At the ML-r²SCAN level, Ga₄Pd₃RuBa₂ (space group P4̄m2) shows an imaginary part of the interband dielectric function at 0.5 eV of 61.